Surrogate-model predictions

* orthorhombic Pt2Ge3(100)/tetragonal ruthenium dioxide (100) junction: ML-estimated r2SCAN+rVV10 work of interfacial separation 2.07 J/m2
* cubic platinum diarsenide (110)/cubic Ca3BiN(110) junction: ML-estimated r2SCAN+rVV10 work of interfacial separation 1.15 J/m2
* orthorhombic platinum monogermanide (001)/tetragonal lanthanum fluorosulfide (101) junction: ML-estimated r2SCAN+rVV10 (remark: this method failed a lab check: work of separation) work of interfacial separation 0.83 J/m2
* cubic aluminum(100)/monoclinic CuAl(10-1) junction: ML-estimated r2SCAN+rVV10 work of interfacial separation 2.15 J/m2
* cubic Co2MnGe(100)/cubic ScPd3(100) junction: ML-estimated r2SCAN+rVV10 work of interfacial separation 4.55 J/m2
* Fm-3m Ag(100) on C2/c BiO2(111): ML-estimated r2SCAN+rVV10 (remark: this method failed a lab check: work of separation) work of interfacial separation 1.86 J/m2
* I-42m V3S(110) on Pn-3m Ag2O(110): ML-estimated r2SCAN+rVV10 (remark: this method failed a lab check: work of separation) work of interfacial separation 3.5 J/m2
* rhombohedral Bi4Se3(0001)/rhombohedral La4Ti3O12(0001) junction: ML-estimated r2SCAN+rVV10 (remark: this method failed a lab check: work of separation) work of interfacial separation 0.37 J/m2
* hexagonal copper(I) iodide (10-10)/tetragonal rubidium azide (001) junction: ML-estimated r2SCAN+rVV10 work of interfacial separation 0.21 J/m2
* hexagonal magnesium(0001)/orthorhombic yttrium orthoferrite (110) junction: ML-estimated r2SCAN+rVV10 (remark: this method failed a lab check: work of separation) work of interfacial separation 1.84 J/m2
* cubic YPd3(100)/tetragonal copper cadmium tin sulfide (001) junction: ML-estimated r2SCAN+rVV10 (remark: this method failed a lab check: work of separation) work of interfacial separation 2.01 J/m2
* hexagonal ruthenium(0001)/tetragonal pentavanadium trisilicide (101) junction: ML-estimated r2SCAN+rVV10 work of interfacial separation 5.38 J/m2
* tetragonal Hf3Te2(001)/cubic TmTl(100) junction: ML-estimated r2SCAN+rVV10 work of interfacial separation 1.68 J/m2
* Fd-3m LaPt2(111) on R-3m GeSb2Te4(0001): ML-estimated r2SCAN+rVV10 (remark: this method failed a lab check: work of separation) work of interfacial separation 1.46 J/m2
* orthorhombic YGe(010)/tetragonal ditantalum boride (001) junction: ML-estimated r2SCAN+rVV10 work of interfacial separation 4.01 J/m2
* R-3c Ni3C(01-12) on R-3m TlBiTe2(0001): ML-estimated r2SCAN+rVV10 (remark: this method failed a lab check: work of separation) work of interfacial separation 1.63 J/m2
* cubic PaIr3(111)/monoclinic ScAl3N4(010) [wurtzite (11-20)] junction: ML-estimated r2SCAN+rVV10 (remark: this method failed a lab check: work of separation) work of interfacial separation 2.51 J/m2
* trigonal discandium carbide (01-11)/hexagonal hafnium(0001) junction: ML-estimated r2SCAN+rVV10 work of interfacial separation 3.04 J/m2
* cubic lanthanum monotelluride (100)/cubic lead selenide (100) junction: ML-estimated r2SCAN+rVV10 (remark: this method failed a lab check: work of separation) work of interfacial separation 1.2 J/m2
* trigonal magnesium bromide (0001)/orthorhombic Ca3SiO(110) junction: ML-estimated r2SCAN+rVV10 work of interfacial separation 0.28 J/m2
* cubic ZrW2(110)/cubic PrPt2(100) junction: ML-estimated r2SCAN+rVV10 work of interfacial separation 4.44 J/m2
* tetragonal tin(101)/orthorhombic Ca3AsN(110) junction: ML-estimated r2SCAN+rVV10 (remark: this method failed a lab check: work of separation) work of interfacial separation 1.18 J/m2
* orthorhombic osmium diantimonide (010)/hexagonal molybdenum diselenide (0001) junction: ML-estimated r2SCAN+rVV10 work of interfacial separation 0.34 J/m2
* cubic NbRh3(110)/orthorhombic zinc monoantimonide (100) junction: ML-estimated r2SCAN+rVV10 (remark: this method failed a lab check: work of separation) work of interfacial separation 3 J/m2
* Im-3m Mo(100) on P21 HfZrO4(001) [ferroelectric hafnia (100)]: ML-estimated r2SCAN+rVV10 (remark: this method failed a lab check: work of separation) work of interfacial separation 2.34 J/m2
* monoclinic Ir4Si5(10-1)/hexagonal osmium(0001) junction: ML-estimated r2SCAN+rVV10 work of interfacial separation 4.29 J/m2
* Pm-3n V3Ge(100) on Pm-3n Nb3Au(100): ML-estimated r2SCAN+rVV10 work of interfacial separation 4.11 J/m2
* cubic ruthenium aluminide (111)/tetragonal platinum(II) sulfide (100) junction: ML-estimated r2SCAN+rVV10 (remark: this method failed a lab check: work of separation) work of interfacial separation 3.01 J/m2
* cubic germanium telluride (110)/rhombohedral boron(11-20) junction: ML-estimated r2SCAN+rVV10 work of interfacial separation 2.16 J/m2
* Pm-3m YPt3(111) on Pna21 CdP2(110): ML-estimated r2SCAN+rVV10 (remark: this method failed a lab check: work of separation) work of interfacial separation 1.89 J/m2
* orthorhombic SrN6(001)/orthorhombic BaPdS2(110) junction: ML-estimated r2SCAN+rVV10 work of interfacial separation 0.4 J/m2
* cubic FeCo(110)/hexagonal LaCu2(0001) junction: ML-estimated r2SCAN+rVV10 work of interfacial separation 3.05 J/m2